Estimates, from a fitted model

# ML-estimated static dielectric constant; ML-estimated ΔH_f [eV/atom]
Ba2 Ca3 Nb4 Nd2 O18: 35.1 -3.32
Nd2 O9 Ta2 Zn1: 23.4 -3.25
Nb1 Nd1 O6 Pb1: 24.3 -2.57
Li₂.₉₈B₀.₀₅₉SbN₀.₀₂O₄.₀₈₉: 10.7 -2.12
Br1 F1 Zn1: 7.8 -1.85
Br1 N1: 4.48 0.23
B3 Gd1 Hg4 O10: 10.8 -1.87
Ga3Hg2I13: 7.4 -0.51
Ba3YbAl3O9: 14.6 -3.47
Cs2Cu3HgBr4Cl6: 7.4 -1.08
Ba2 Nb2 O7: 52 -3.18
Sr2CoTi2O7: 24.8 -3.05
Mn1 Ni1 O8 Si1 Y2: 13.1 -2.95
H3 La1 O6 Si3: 6.7 -2.38
C₀.₂₅N₀.₇₅: 4.00 0.59
Bi1 O8 P2 Pr1: 17.3 -2.67
Li2 Mo2 Ni1 O8: 10.4 -2.03
Ga5 O12 Sc3: 13.7 -2.90
Sc2MnRuO6: 20.4 -2.69
I1 Nd1 O1: 12.2 -2.98
Ge2 K3 S13 Ta3: 22.1 -1.04
S6 Sr2 Te1 Zn1: 12.1 -1.17
As2 F6: 8.4 -2.19
Cd1 Cu3 S12 Sn4: 15.7 -0.52
KGd(ClO3)4: 6.1 -0.78
Fe₀.₉₅Mn₀.₀₅Sc₂O₄: 14.0 -3.20
Ga1 Lu1 O3: 12.1 -3.11
Ga1 S4 Sc1 Zn1: 12.8 -1.39
Mg2As0.07P1.93O7: 7.3 -2.87
As2 S8 W1: 9.4 -0.24
Co1 Mn3 Nb2 O9: 19.9 -2.38
Nb1 O6 Sm1 Sr2 [#12]: 31.3 -3.37